Within ML-r2SCAN, tetragonal LiYC2O6 (space group #122) is found to have an ε_s of 8.7. Within ML-HSE06, a-Ge29Si13As50Se8 (remark: a learned potential made the glass) is found to have a predicted energy gap excluding band tails of 1.65 eV. cubic SnHf (space group #216) was studied in ML-HSEsol, where its high-frequency relative permittivity equals 14.8. Within ML-r2SCAN, CuZnGaS3 (space group P21) is found to have an electron effective mass m* of 0.197 m_0. Within ML-r²SCAN+rVV10 with HSE06 band edges, a film of Ni5Ge3(100) [C2] on germanium(100) [Fd-3m] (remark: this method failed a lab check) is found to have an n-type barrier height of 0.65 eV. Within ML-r2SCAN, hexagonal AuW2Co10Sc5(10-13) surface (space group #189) is found to have an electron work function of 3.84 eV. Within ML-r²SCAN+rVV10, GaCl3 (space group C2/m) (at 300 K) is found to have an isotopically pure κ_ph of 1.72 W m⁻¹ K⁻¹. bilayer ThS2 was studied in ML-r²SCAN+rVV10 (remark: this method failed a lab check), where its interfacial work of separation equals 0.353 J/m2.